Calculated results with some random noise added

When the Al-Si pair (AlY–SiY) in cubic yttria in No. 206 is calculated with approximate hybrid DFT (HSE06), the (+/-) level relative to the valence band maximum is 4.95 eV.